Machine-learning estimates, not calculations

{"formula": "I4/mmm ZrAl3(001) on F-43m BN(100)", "xc": "ML-estimated r2SCAN+rVV10", "remark": "this method failed a lab check: work of separation", "W_sep [J m⁻²]": 2.98}
{"formula": "molybdenum digermanide (001) (Pnma) on titanium diboride (0001) (P6/mmm)", "xc": "ML-estimated r2SCAN+rVV10", "W_sep [J m⁻²]": 4.68}
{"formula": "R-3m Bi(01-12) on I-4 Ti3Ge(110)", "xc": "ML-estimated r2SCAN+rVV10", "W_sep [J m⁻²]": 2}
{"formula": "Ir4Si5(10-1) (P21/m) on zirconium disulfide (0001) (P-3m1)", "xc": "ML-estimated r2SCAN+rVV10", "remark": "this method failed a lab check: work of separation", "W_sep [J m⁻²]": 0.91}
{"formula": "Pmmn TaNi3(100) on P21/m TaS3(10-1)", "xc": "ML-estimated r2SCAN+rVV10", "W_sep [J m⁻²]": 1.5}
{"formula": "FeNi(001) (P4/mmm) on sodium chloride (110) (Fm-3m)", "xc": "ML-estimated r2SCAN+rVV10", "remark": "this method failed a lab check: work of separation", "W_sep [J m⁻²]": 0.51}
{"formula": "chromium aluminum carbide (0001) (P63/mmc) on niobium diselenide (0001) (P63/mmc)", "xc": "ML-estimated r2SCAN+rVV10", "W_sep [J m⁻²]": 2.7}
{"formula": "TbHg(100) (Pm-3m) on cesium(110) (Im-3m)", "xc": "ML-estimated r2SCAN+rVV10", "W_sep [J m⁻²]": 0.61}
{"formula": "thorium monoselenide (100) (Fm-3m) on silver phosphate (100) (P-43n)", "xc": "ML-estimated r2SCAN+rVV10", "remark": "this method failed a lab check: work of separation", "W_sep [J m⁻²]": 2.55}
{"formula": "magnesium selenide (100) (Fm-3m) on strontium cyanamide (01-12) (R-3m)", "xc": "ML-estimated r2SCAN+rVV10", "W_sep [J m⁻²]": 0.8}
{"formula": "zirconium carbide (100) (Fm-3m) on gadolinium tantalate (11-1) (P2/c)", "xc": "ML-estimated r2SCAN+rVV10", "remark": "this method failed a lab check: work of separation", "W_sep [J m⁻²]": 1.27}
{"formula": "Pm-3m CuAu3(111) on P6/mmm YSi2(10-10)", "xc": "ML-estimated r2SCAN+rVV10", "W_sep [J m⁻²]": 2.2}
{"formula": "Pt2Ge3(100) (Pnma) on Ti2GaC(10-10) (P63/mmc)", "xc": "ML-estimated r2SCAN+rVV10", "W_sep [J m⁻²]": 2.4}
{"formula": "Fm-3m Al(110) on Pmn21 Cu2MgSiSe4(010)", "xc": "ML-estimated r2SCAN+rVV10", "remark": "this method failed a lab check: work of separation", "W_sep [J m⁻²]": 0.76}
{"formula": "niobium-tin(111) (Pm-3n) on lanthanum(0001) (P63/mmc)", "xc": "ML-estimated r2SCAN+rVV10", "W_sep [J m⁻²]": 2.7}
{"formula": "Nb6C5(021) (C2/m) on iron platinum (101) (P4/mmm)", "xc": "ML-estimated r2SCAN+rVV10", "W_sep [J m⁻²]": 2.86}
{"formula": "magnesium chloride (0001) (P-3m1) on RbLuSe2(0001) (R-3m)", "xc": "ML-estimated r2SCAN+rVV10", "W_sep [J m⁻²]": 0.18}
{"formula": "ScRh3(100) (Pm-3m) on Pd3Sn(110) (Pm-3m)", "xc": "ML-estimated r2SCAN+rVV10", "W_sep [J m⁻²]": 3.43}
{"formula": "I-4 Zr3Te(110) on Pm-3m NdHg(100)", "xc": "ML-estimated r2SCAN+rVV10", "W_sep [J m⁻²]": 3.01}
{"formula": "yttrium phosphate (100) with a cobalt aluminide (110) overlayer", "xc": "ML-estimated r2SCAN+rVV10", "remark": "this method failed a lab check: a work of adhesion's change between two substrates", "W_sep [J m⁻²]": 0.77}
{"formula": "rhodium(110) (Fm-3m) on LuNiSb(110) (F-43m)", "xc": "ML-estimated r2SCAN+rVV10", "remark": "this method failed a lab check: work of separation", "W_sep [J m⁻²]": 3.44}
{"formula": "niobium-tin(110) (Pm-3n) on Cr3C(010) (Pnma)", "xc": "ML-estimated r2SCAN+rVV10", "W_sep [J m⁻²]": 5.36}
{"formula": "copper aluminum disulfide (101) (I-42d) on silver indium selenide (110) (I-42d)", "xc": "ML-estimated r2SCAN+rVV10", "W_sep [J m⁻²]": 0.76}
{"formula": "platinum(111) (Fm-3m) on niobium digermanide (10-10) (P6222)", "xc": "ML-estimated r2SCAN+rVV10", "W_sep [J m⁻²]": 3.91}